Estimated by a model fitted to DFT

hexagonal ZrNi3(10-10) covered by hexagonal WC(10-10) by ML-predicted r²SCAN+rVV10 -> work of separation W_sep 4.9 J/m²
orthorhombic La2TiO5(001) covered by cubic TbMg(100) by ML-predicted r²SCAN+rVV10 (remark: this method failed a lab check: work of separation) -> work of separation W_sep 2.4 J/m²
MgO(001)/Re(0001) interface by ML-predicted r²SCAN+rVV10 (remark: this method failed a lab check: a work of adhesion's change between two substrates) -> work of separation W_sep 0.9 J/m²
tetragonal Y2BiO2(103) covered by hexagonal NbSe2(0001) by ML-predicted r²SCAN+rVV10 -> work of separation W_sep 1 J/m²
cubic GaAs(110) covered by orthorhombic Pb2OClF(001) by ML-predicted r²SCAN+rVV10 -> work of separation W_sep 0.7 J/m²
rhombohedral CaSnO3(01-12) covered by hexagonal Ti2GaC(0001) by ML-predicted r²SCAN+rVV10 (remark: this method failed a lab check: work of separation) -> work of separation W_sep 3.3 J/m²
orthorhombic Zn2SnO4(001) [spinel (100)] covered by orthorhombic TiGe2(010) by ML-predicted r²SCAN+rVV10 (remark: this method failed a lab check: work of separation) -> work of separation W_sep 1.6 J/m²
cubic Rh2P(111) covered by tetragonal IrO2(101) by ML-predicted r²SCAN+rVV10 -> work of separation W_sep 2.2 J/m²
cubic RuAl(110) covered by cubic Mo(110) by ML-predicted r²SCAN+rVV10 -> work of separation W_sep 5 J/m²
Pm-3m YbHg(100) on P-31c Ti3O(10-11) by ML-predicted r²SCAN+rVV10 -> work of separation W_sep 2.7 J/m²
Fd-3m LaRu2(111) on I-42d CuGaS2(103) by ML-predicted r²SCAN+rVV10 (remark: this method failed a lab check: work of separation) -> work of separation W_sep 2.4 J/m²
hexagonal V2AlC(0001) covered by tetragonal Nb5Si3(101) by ML-predicted r²SCAN+rVV10 -> work of separation W_sep 4.9 J/m²
cubic KI(100) covered by cubic Ca(100) by ML-predicted r²SCAN+rVV10 (remark: this method failed a lab check: work of separation) -> work of separation W_sep 0.2 J/m²
ZrC(110)/K(110) interface by ML-predicted r²SCAN+rVV10 (remark: this method has passed no lab check, and failed one on pairs that react) -> work of separation W_sep 1 J/m²
hexagonal ZrNi3(10-11) covered by cubic Li(110) by ML-predicted r²SCAN+rVV10 -> work of separation W_sep 2.7 J/m²
orthorhombic PtGe(001) covered by tetragonal Gd2BiO2(103) by ML-predicted r²SCAN+rVV10 -> work of separation W_sep 1.1 J/m²
cubic Gd2Ti2O7(100) covered by cubic PdGa(100) by ML-predicted r²SCAN+rVV10 (remark: this method failed a lab check: work of separation) -> work of separation W_sep 1 J/m²
orthorhombic ZrSi2(001) covered by cubic InTe(111) by ML-predicted r²SCAN+rVV10 -> work of separation W_sep 1.1 J/m²
trigonal Sc2C(0001) covered by trigonal PtSe2(0001) by ML-predicted r²SCAN+rVV10 -> work of separation W_sep 2.4 J/m²
cubic FeCo(110) covered by cubic YZn(110) by ML-predicted r²SCAN+rVV10 -> work of separation W_sep 3.5 J/m²
cubic PrB6(111) covered by cubic YIr2(111) by ML-predicted r²SCAN+rVV10 -> work of separation W_sep 2.9 J/m²
Fm-3m Co2MnAl(100) on Fm-3m NiSi2(111) by ML-predicted r²SCAN+rVV10 -> work of separation W_sep 3.6 J/m²
cubic ThO2(111) covered by cubic LaSn3(111) by ML-predicted r²SCAN+rVV10 (remark: this method failed a lab check: work of separation) -> work of separation W_sep 0.9 J/m²
orthorhombic Ba2ZnAs2(010) covered by cubic CuAu3(110) by ML-predicted r²SCAN+rVV10 (remark: this method failed a lab check: work of separation) -> work of separation W_sep 1.6 J/m²
Pnma PdSi(011) on I4/mmm Gd2BiO2(101) by ML-predicted r²SCAN+rVV10 -> work of separation W_sep 1.6 J/m²
monoclinic Pt3Si(10-1) covered by hexagonal Ti2AlC(0001) by ML-predicted r²SCAN+rVV10 -> work of separation W_sep 5.1 J/m²
cubic CeO2(111) covered by orthorhombic FeAl6(001) by ML-predicted r²SCAN+rVV10 (remark: this method failed a lab check: work of separation) -> work of separation W_sep 2.3 J/m²
CaO(110)/Pt(001) interface by ML-predicted r²SCAN+rVV10 (remark: this method failed a lab check: a work of adhesion's change between two substrates) -> work of separation W_sep 2.1 J/m²
monoclinic Ca3WO6(010) covered by cubic CdTe(110) by ML-predicted r²SCAN+rVV10 -> work of separation W_sep 0.5 J/m²
tetragonal BaWO4(001) covered by orthorhombic SrHfO3(010) by ML-predicted r²SCAN+rVV10 -> work of separation W_sep 1.5 J/m²
rhombohedral TlSbTe2(11-20) covered by cubic ScSb(100) by ML-predicted r²SCAN+rVV10 (remark: this method failed a lab check: work of separation) -> work of separation W_sep 0.5 J/m²
Fm-3m TaN(100) on Pnma NiSi(001) by ML-predicted r²SCAN+rVV10 -> work of separation W_sep 2.3 J/m²